Estimates from a network trained on simulations for known or invented materials (not simulated directly):

* Er5Ga3 on c-BN(001): ML-r2SCAN with HSE06 band edges (remark: this method failed a lab check; 4f levels left out) n-type Schottky barrier 3.24 eV
* HfZn2 on α-Ga2O3(0001): ML-r2SCAN with HSE06 band edges (remark: this method failed a lab check) n-type Schottky barrier 0.13 eV
* MgRh/InGaP2 (110): ML-r2SCAN with HSE06 band edges (remark: this method failed a lab check) n-type Schottky barrier 0.87 eV
* Tb/AlGaN2 (0001): ML-r2SCAN with HSE06 band edges (remark: this method failed a lab check; 4f levels left out) n-type Schottky barrier 1.03 eV
* VRh/InGaAs2 (110): ML-r2SCAN with HSE06 band edges (remark: this method failed a lab check) n-type Schottky barrier -0.06 eV
* CuTe on InGaP2(110): ML-r2SCAN with HSE06 band edges (remark: this method failed a lab check) n-type Schottky barrier 1.00 eV
* AgZn/SiGe (001): ML-r2SCAN with HSE06 band edges (remark: this method failed a lab check) n-type Schottky barrier 0.79 eV
* YSb on Si(111), with segregated Te: ML-r2SCAN with HSE06 band edges (remark: this method failed a lab check) n-type Schottky barrier 0.35 eV
* TaMoN/3C-SiC (110): ML-r2SCAN with HSE06 band edges (remark: this method failed a lab check) n-type Schottky barrier 0.48 eV
* ErAu2/GaN (000-1): ML-r2SCAN with HSE06 band edges (remark: this method failed a lab check; 4f levels left out) n-type Schottky barrier 0.89 eV
* MoNi3/6H-SiC (0001): ML-r2SCAN with HSE06 band edges (remark: this method failed a lab check) n-type Schottky barrier 1.27 eV
* ScIn3/GaN (0001): ML-r2SCAN with HSE06 band edges (remark: this method failed a lab check) n-type Schottky barrier 0.84 eV
* VN/SiGe (110): ML-r2SCAN with HSE06 band edges (remark: this method failed a lab check) n-type Schottky barrier 0.85 eV
* ScIn3 on CdSe(0001): ML-r2SCAN with HSE06 band edges (remark: this method failed a lab check) n-type Schottky barrier -0.49 eV
* ReSi/AlGaN2 (000-1): ML-r2SCAN with HSE06 band edges (remark: this method failed a lab check) n-type Schottky barrier 0.69 eV
* HfNi2Ga/GaN (10-10): ML-r2SCAN with HSE06 band edges (remark: this method failed a lab check) n-type Schottky barrier 0.79 eV
* MoN/β-Ga2O3 (-201): ML-r2SCAN with HSE06 band edges (remark: this method failed a lab check) n-type Schottky barrier 0.21 eV
* YRh/AlN (000-1): ML-r2SCAN with HSE06 band edges (remark: this method failed a lab check) n-type Schottky barrier 2.66 eV
* Hf5Si3/6H-SiC (0001): ML-r2SCAN with HSE06 band edges (remark: this method failed a lab check) n-type Schottky barrier 0.74 eV
* VGe2/GaAs (001): ML-r2SCAN with HSE06 band edges (remark: this method failed a lab check) n-type Schottky barrier 0.66 eV
* LaGa2/Si (001), with Mo segregated at the interface: ML-r2SCAN with HSE06 band edges (remark: this method failed a lab check) n-type Schottky barrier 0.29 eV
* Pt3Ga/diamond (111): ML-r2SCAN with HSE06 band edges (remark: this method failed a lab check) n-type Schottky barrier 4.37 eV
* TiPdGe/AlGaAs2 (001): ML-r2SCAN with HSE06 band edges (remark: this method failed a lab check) n-type Schottky barrier 0.86 eV
* Nb6C5/Si (111), with H segregated at the interface: ML-r2SCAN with HSE06 band edges (remark: this method failed a lab check) n-type Schottky barrier 0.34 eV